Machine-learning estimates for real and hypothetical materials (not first-principles results):

| compound | space group | system | functional | surface energy per unit area [J m-2] |
|---|---|---|---|---|
| CaIr2P | No. 141 | (112) slab | ML-r2SCAN | 1.43 |
| RhNiIn2 | Pmn21 | (011) surface | ML-r2SCAN | 1.22 |